cubic CaSe(100) on tetragonal MgSiAs2(001)
functional: ML-r2SCAN+rVV10
interface dipole potential: -1.40 eV

monoclinic Ga2O3(100) on β-SiB3(100), lattice match 3
functional: ML-r2SCAN+rVV10
interface dipole potential: -1.19 eV

P-4m2 Ga2AsP(100) [zincblende (110)] on Fddd Sc2Se3(001)
functional: ML-r2SCAN+rVV10
interface dipole potential: 0.32 eV

monoclinic SrNb2O6(101) on monoclinic As2Te3(201)
functional: ML-r2SCAN+rVV10
interface dipole potential: -0.01 eV

cubic ScF3(110) on trigonal Ag2BaS2(0001)
functional: ML-r2SCAN+rVV10
interface dipole potential: 1.22 eV

rhombohedral TlBiS2(10-14) on trigonal BeF2(10-11)
functional: ML-r2SCAN+rVV10
interface dipole potential: -1.29 eV

trigonal Ge2Sb2Te5(0001) on trigonal CaCd2P2(0001)
functional: ML-r2SCAN+rVV10
interface dipole potential: 0.06 eV

fcc Ag(111) on trigonal CaI2(0001)
functional: ML-r2SCAN+rVV10
interface dipole potential: 0.87 eV

monoclinic YNbO4(010) on ferroelectric orthorhombic HfO2(100)
functional: ML-r2SCAN+rVV10
interface dipole potential: -0.63 eV

orthorhombic GeSe(100) on chalcopyrite CuAlTe2(110)
functional: ML-r2SCAN+rVV10
interface dipole potential: -0.44 eV

cubic TiN(100) on tetragonal MgSiAs2(101), lattice match 2
functional: ML-r2SCAN+rVV10
interface dipole potential: -1.36 eV

P42/mnm MoO2(100) on F-43m ZnS(111)A
functional: ML-r2SCAN+rVV10
interface dipole potential: 0.45 eV